Formula & Symmetry & System & Method & Formation energy [eV] \\
\hline
BaZr$_{2}$Se$_{4}$ & Cmcm & neutral Se monovacancy (VSe), Se-rich & ML-r2SCAN+rVV10 & 3.9 \\
Hf7Te8 & P4mm & neutral Te vacancy, Te-rich & ML-r²SCAN & 3.1 \\
Hf$_{11}$Th$_{5}$C$_{16}$ & I4mm & neutral C monovacancy (VC), C-rich & ML-GGA-PBEsol & 0.3 \\
Zr2NbRh5 & Pbam & neutral Rh vacancy, Rh-rich & ML-r²SCAN & 2.2 \\
C$_{10}$H$_{10}$O$_{7}$ & P$\bar{1}$ & neutral O monovacancy (VO), O-rich & ML-r2SCAN+rVV10 & 2.5 \\
Hf$_{4}$Ge$_{2}$SbTe & Amm2 & neutral Te monovacancy (VTe), Te-rich & ML-r²SCAN & 3.3 \\
Sc$_{6}$SnGe$_{2}$MoS$_{7}$ & P4/nmm & neutral Sn monovacancy (VSn), Sn-rich & ML-r²SCAN & 0.0 \\
Ge$_{3}$SSe$_{2}$ & P$\bar{3}$m1 & neutral S monovacancy (VS), S-rich & ML-r2SCAN+rVV10 & 2.1 \\
Mg$_{2}$ScO$_{4}$ & I4/mmm & neutral Sc monovacancy (VSc), Sc-rich & ML-r²SCAN & 12.2 \\
RhAs$_{2}$ & P2$_{1}$/c & neutral As monovacancy (VAs), As-rich & ML-r²SCAN & 3.2 \\
LiAuSb & P6$_{3}$/mmc & neutral Sb monovacancy (VSb), Sb-rich & ML-r²SCAN & 0.7 \\
Ta2RhGa3 & P63/mmc & neutral Rh vacancy, Rh-rich & ML-r²SCAN & 2.2 \\
CdZnS$_{2}$ & I$\bar{4}$2d & neutral S monovacancy (VS), S-rich & ML-r2SCAN+rVV10 & 3.3 \\
Ni$_{4}$AlSi$_{3}$ & P4/mmm & neutral Ni monovacancy (VNi), Ni-rich & ML-r²SCAN & 0.6 \\
MgZrN$_{2}$ & P6$_{3}$/mmc & neutral Mg monovacancy (VMg), Mg-rich & ML-r²SCAN & 5.4 \\
Sr2VCu2AsO8 & Pbca & neutral O vacancy, O-rich & ML-r²SCAN & 2.4 \\